ML-r2SCAN+rVV10 predicts that Se<sub>6</sub>SnTeV<sub>2</sub> (Pmm2) has a plasma frequency of 1.3 eV.
ML-RPBE predicts that an AlGeRh(210) slab (Pnma) has an adsorption energy of CH3 by RPBE of 0.6 eV.